Estimates, from a fitted model

For each compound: ML-estimated band-gap energy [eV]; ML-estimated linear thermal expansion coefficient [10⁻⁶/K]; ML-estimated thermal conductivity λ [W/(m K)]
In0.6Ga1.4CuS3.5 is 1.9 9.2 2.17
Bi24NiO39 is 2.8 13.6 1.16
KPr0.29La0.71SiSe4 is 2.7 19.3 0.76
Cu1.81Ni0.19O is 2.4 2.0 3.69
Tl2ZnS5 is 2.0 17.5 0.83
Cd2BiCuS4 is 1.3 10.7 0.73
Ba3Sc2(SbS4)4 is 2.0 14.6 0.82
Cs3GaSe3 is 2.9 27.3 0.54
SrAl4S7 is 4.1 10.6 1.33
AgCuFSe0.2Te0.8 is 1.0 20.3 2.01
AgSn0.22Sb0.78Se2 is 0.76 20.4 0.362
Si0.29TePb0.71 is 0.64 18.0 0.79
BaCu2Ge0.5Sn0.5Se4 is 1.6 12.6 0.67
Cs2NaLaI6 is 4.0 35.0 0.416
Sr2AsSbSe5 is 1.3 17.0 0.57
K2Cu2PdS4 is 1.2 26.1 1.22